Surrogate-model predictions

Crystal	Functional	Remark	Work of separation W_sep [J/m2]
tetragonal MnIr(112) on cubic AlAs(100)	estimated r2SCAN+rVV10	this method failed a lab check: work of separation	2.63
Pb(111) on Sr-ended SrMoO3(001) (cubic perovskite structure)	estimated r2SCAN+rVV10	this method has passed no lab check, and failed one on pairs that react	0.73